{"formula": "Hg6O11Pb3Sr2", "sg": "Fdd2", "xc": "ML-HSE06", "electronic dielectric constant": 5.09}